formula; theory; unrelaxed W_sep [J m⁻²]
monolayer arsenene on Mo(111); ML-r2SCAN+rVV10; 4.41